ML-DFT (r2SCAN) gives NbOF (R-3, #148) an estimated band gap of 0.32 eV.
ML-r2SCAN+rVV10 gives the (20-1) facet of Sr4TeSe3 (P2_1/m, #11) an ionization potential of 4.60 eV.